ML-r2SCAN gives NdTeF (P4/nmm, no. 129) (T = 300 K) a thermal diffusivity due to phonons of 2.05 mm²/s. ML-r2SCAN gives TiGe2Zr9N16 (Pm, no. 6) a predicted direct gap Eg^dir of 1.56 eV.